Every entry in this file is a machine-learned estimate of what the listed functional would return, not a calculated or measured result. Some random noise has been added.

The defect-defect binding energy that ML-predicted HSE06 assigns to a defect pair in monolayer WSe2 with Li occupying one W site next to one vanadium atom adsorbed on the sheet (remark: all defects neutral) is 3.6 eV.
Within ML-predicted HSE06, the pair dissociation energy (energy needed to split the neutral pair into isolated neutral defects) for an interstitial Nb atom next to the C interstitial in GaAs (F-43m) comes to 2.8 eV.
The pair binding strength (energy by which the neutral pair lies below its separate neutral constituents) for the Ga_W substitutional defect as a nearest neighbour of the V_S defect in bulk 2H-WS2, according to ML-predicted HSE06, is 1.2 eV.
For As on the O sublattice in the first coordination shell of one Mo atom in an interstitial position in HfSiO4, we find the ML-predicted HSE06 pair binding energy (neutral charge states, negative if unbound) to be 5.2 eV.
We consider the nearest-neighbour pair of a single Cd atom replacing Sn and an interstitial Ru atom in litharge-type SnO, for which the ML-predicted HSE06 defect-pair binding energy (all species neutral, positive for attraction) is 0.8 eV.
The ML-predicted HSE06 pair binding energy for the first-neighbour pair formed by a single Si atom replacing O and the W interstitial in Ga2O3 (remark: all defects neutral) is 3.0 eV.
When C at an interstitial site and an extra Mn atom between lattice sites in adjacent positions in the La2O3 (P-3m1) lattice is treated with ML-predicted HSE06, the pair binding energy (energy of the isolated neutral defects minus that of the neutral pair) is 5.0 eV.
Checked the ML-predicted HSE06 pair binding energy (neutral charge states, negative if unbound) for vanadium substituting for Sc and the Cl-on-O substitution in adjacent positions in the Sc2O3 lattice and got -0.1 eV.
The ML-predicted HSE06 functional places the binding energy (drop in energy from two distant neutral defects to one neutral pair) for CeO2 with the Zn interstitial sitting right next to a single Zn interstitial at 1.06 eV.
At the ML-predicted HSE06 level, the binding energy for GaP containing F substituting for P and a vacancy on the P sublattice as nearest neighbours (remark: all defects neutral) is 1.78 eV.
Modelling a defect pair in zinc-blende BAs with an empty B lattice site next to Pd occupying one B site with ML-predicted HSE06, one finds that the complex binding energy (sum of the two neutral formation energies minus that of the neutral pair) is 3.2 eV.
Note that the ML-predicted HSE06 complex binding energy (sum of the two neutral formation energies minus that of the neutral pair) for the Ta-on-W substitution next to the Au adatom in monolayer WS2 is 1.0 eV.
The predicted pair binding strength (energy by which the neutral pair lies below its separate neutral constituents) for an extra Ru atom between lattice sites immediately neighbouring one P atom in place of a host As atom in zinc-blende AlAs, using ML-predicted HSE06, is about 0.3 eV.
Method: ML-predicted HSE06; property: defect-defect binding energy; structure: an added Ru atom on top of the layer with a vacancy left by a missing Se atom as its nearest neighbour in monolayer MoSe2 (remark: all defects neutral); value: 2.6 eV.
